Rough figures, taken from calculations and perturbed at random.

With approximate r²SCAN with hybrid band edges, the Ec(La2Sr2O5) - Ec(4H-SiC) for the 4H-SiC/amorphous La2Sr2O5 interface (remark: a learned potential made the glass; this method failed a lab check: barrier for electrons) is about 0.11 eV.
The value we adopt for the approximate r²SCAN with HSE06 band edges electron barrier height of the InGaAs2(001)–PtBi2 interface (remark: this method failed its lab check) is -0.3 eV.
Within approximate r²SCAN+rVV10 with HSE06 band edges, the electron barrier height for Fm-3m Pt(111) on P21/c La2SiO5(10-1) (remark: this method failed a lab check: a barrier's change between two metals on one substrate) comes to 3.48 eV.
The table lists the approximate r²SCAN with HSE06 band edges electron barrier height for the GaP(001)–ScSe interface (remark: this method failed its lab check) as 1.40 eV.
The approximate r²SCAN+rVV10 with HSE06 band edges number for the electron barrier height of Fd-3m NdPt2(111) on P42/mnm ZnSb2O6(101) (remark: this method failed a lab check: a barrier's change between two metals on one substrate; 4f levels left out) is about -0.3 eV.
Turning to the 4H-SiC(000-1)–ScPd interface (remark: this method failed its lab check), the approximate r²SCAN with HSE06 band edges electron barrier height amounts to about 1.72 eV.
Modelling a Bi(0001)/polar orthorhombic hafnia-type ZrO2(110) stack with approximate r²SCAN+rVV10 with HSE06 band edges, one finds that the electron barrier height is about 2.10 eV.
